Estimates, from a fitted model

For each compound: ML-estimated band gap [eV]; ML-estimated bulk modulus [GPa]; ML-estimated static permittivity; ML-estimated linear thermal expansivity [10⁻⁶/K]
Er₂K₃Br₉: 4.9, 15, 7.4, 30
Ag₃VSe₄: 1.1, 24, 7.0, 14
Bi₃P₂NO₁₁: 3.3, 68, 25.0, 13
K₂CdTe₂O₆ (R3̄m): 4.0, 40, 9.7, 22
Na₂Ca₃Ge₃O₁₀: 5.1, 72, 8.7, 11
Sc₀.₄₇Ga₀.₅₃RhO₃: 2.1, 220, 14.3, 7.9
Cd₀.₂Ni₀.₈F₂: 5.5, 110, 5.6, 13
Ba3Tm4Ge3H6O18: 5.0, 80, 11.5, 11
TlSb₂: 0.05, 33, 46.8, 17
MoAlSr₂O₆: 1.1, 180, 21.4, 9
K₃Ni₀.₉₂Cu₀.₀₈O₂: 1.4, 34, 8.6, 27
Mg₂YGa₀.₁₅Al₀.₈₅Te₅: 1.5, 35, 14.4, 13
Na₀.₄K₀.₆AsSe₂ (Cc): 1.9, 17, 12.4, 29
BiZnCuSe₃ (F4̄3m): 0.9, 46, 23.5, 12
Sc₆SbAu₃O₁₅: 2.7, 160, 17.0, 7.1
Cs₂Cd₂.₉₅Ni₀.₀₅B₁₆O₂₈: 4.6, 69, 6.1, 11